All values below are estimates from a machine-learned model of what the named method would give, not calculations or measurements. Some random noise has been added.

ML-predicted HSE06 predicts the defect-pair binding energy for Se occupying one O site directly beside the Pt-on-Zr substitution in ZrO2 (remark: all defects neutral) to be 1.9 eV.
ML-predicted r2SCAN puts the relaxed interfacial work of separation for the Cr(110)/Ti-ended Mn5Si3-type Ti5Si3(0001) interface with P at a coverage of 1/4 ML (remark: not checked against measurements) at 2.89 J/m².
The short answer is that the ML-predicted r2SCAN segregation energy for the S-on-Si substitution at the Y5Ge3 (Mn5Si3 type)/Si(001) interface (remark: an idealized interface) is -3.43 eV.
For a system consisting of SiGe (F-43m) with an interstitial Hf atom sitting right next to one Hf atom in place of a host Si atom, the ML-predicted HSE06 binding energy (separated minus paired, all defects neutral) is 2.0 eV.
Entry for one F atom in an interstitial position at the interface that Ge(110) forms with PtSi (MnP type) (remark: an idealized interface): ML-predicted r2SCAN best-site segregation energy = about -0.5 eV.
The ML-predicted r2SCAN prediction for the best-site segregation energy of amorphous Y0.8Al0.2O1.5 on Si(001) with an interstitial Co atom at the interface (remark: an idealized interface; a learned potential made the glass) is 0.0 eV.
ML-predicted HSE06 interstitial trapping energy for an extra N atom between lattice sites trapped by a single Al2V defect in Ge (Fd-3m) (remark: all defects neutral): about 4.95 eV.
The pair binding strength (energy by which the neutral pair lies below its separate neutral constituents) for one Mo atom in an interstitial position as a nearest neighbour of the Hf_Si substitutional defect in silicon, according to ML-predicted HSE06, is 1.4 eV.
The interfacial dopant segregation energy obtained with ML-predicted r2SCAN for the Y5Ge3/Si(001) heterointerface hosting As on the Si sublattice (remark: an idealized interface) is about -1.3 eV.
The neutral-state binding energy that ML-predicted HSE06 assigns to a single Hf atom replacing Ge in the first coordination shell of Zr occupying one Ge site in SiGe, ordered as zinc blende (the real alloy is random) is 0.6 eV.
With exchange and correlation described by ML-predicted r2SCAN, the dopant segregation energy (best interface site relative to the semiconductor interior, negative if the interface is preferred) for a substitutional As atom where Nb meets Si(001) (remark: an idealized interface) is -0.6 eV.
In this work, the relaxed interfacial work of separation for the Ru(0001)/Zr-ended ZrB2(0001) (aluminium diboride structure) stack with Mg at 0.38 monolayer coverage between the layers (remark: not checked against measurements) at the ML-predicted r2SCAN level is 1.9 J/m2.
Entry for Bi occupying one Si site located at the Si(111)/WGe2 boundary (remark: an idealized interface): ML-predicted r2SCAN best-site segregation energy (interface minus semiconductor interior) = -1.1 eV.
If you need the total vacancy-dopant binding energy for a dopant-vacancy complex of composition PAsV in germanium (remark: all defects neutral), ML-predicted HSE06 gives 2.8 eV.
For reference, the ML-predicted HSE06 neutral complex binding energy for the nearest-neighbour configuration of As on the Si sublattice and the Pd_i defect in SiGe, ordered as zinc blende (the real alloy is random) is 0.1 eV.
The work of separation obtained with ML-predicted r2SCAN for anti-anatase-type Mo2N(001) covered first with 0.81 ML of H and then with Mo(110) (remark: not checked against measurements) is 2.1 J/m2.
The ML-predicted HSE06 number for the interstitial detachment energy (cost of moving the added interstitial far from the cluster, all species neutral) of interstitial Pt attached to a cluster of four Sn substituted next to a vacancy in silicon is 1.57 eV.
ML-predicted r2SCAN puts the segregation energy (minimum dopant energy over interface sites minus its energy within the semiconductor) for the Er5Si3 (Mn5Si3 type)/Ge(111) heterointerface hosting the Cu_i defect (remark: an idealized interface) at about -1.9 eV.
